Machine-learning estimates for materials that may not exist (not calculations)

ML-r²SCAN+U and HSE06 run on FeAsO4 (Imma) finished: low-frequency dielectric constant = 10.3